ML-HSE06 with spin–orbit coupling predicts that In0.3125Al0.6875As0.3125Sb0.6875/InAs0.5P0.25Sb0.25 on GaAs0.6875P0.3125(001) (remark: this method failed a lab check) has a VBM of the first layer relative to the second layer of 0.11 eV.
ML-HSE06 with spin–orbit coupling predicts that the In0.125Ga0.875As0.25Sb0.75/InxGa1−xP (x = 0.625) heterojunction, pseudomorphic on InAs(001) (remark: this method failed a lab check) has a CBM of the second layer relative to the first layer of -0.10 eV.